Estimated by a model fitted to DFT

formula; functional; remark; work of separation W_sep [J/m^2]
Pb(111) on Mo2C(110) (ζ-Fe2N structure); ML-predicted r²SCAN+rVV10; this method has passed no lab check, and failed one on pairs that react; 2.35
cubic SrF2 (110) covered by cubic Co3O4 (110); ML-predicted r²SCAN+rVV10; -; 1.11
tetragonal PdS (001) covered by tetragonal IrO2 (110); ML-predicted r²SCAN+rVV10; this method failed a lab check: work of separation; 1.29
hexagonal NbB2 (0001) covered by monoclinic Pt6Si5 (001); ML-predicted r²SCAN+rVV10; -; 4.84
cubic Ti3InN (100) covered by rhombohedral PdCoO2 (0001); ML-predicted r²SCAN+rVV10; -; 5.23
orthorhombic SrZnO2 (001) covered by rhombohedral KLaO2 (0001); ML-predicted r²SCAN+rVV10; -; 0.33
orthorhombic SrIn2O4 (100) covered by cubic NiAl (110); ML-predicted r²SCAN+rVV10; this method failed a lab check: work of separation; 2.24
orthorhombic SrH2 (001) covered by rhombohedral PdCoO2 (0001); ML-predicted r²SCAN+rVV10; this method failed a lab check: work of separation; 2.77
hexagonal SrAgP (10-10) covered by orthorhombic Cu2GeTe3 (010); ML-predicted r²SCAN+rVV10; this method failed a lab check: work of separation; 0.6
cubic PrN (100) covered by cubic ThGe (100); ML-predicted r²SCAN+rVV10; this method failed a lab check: work of separation; 1.25
Pm-3n Mo3Si(111) on Fm-3m Pd(111); ML-predicted r²SCAN+rVV10; -; 4.56
F-43m AlAs(110) on P-3m1 CaMg2As2(10-11); ML-predicted r²SCAN+rVV10; -; 0.52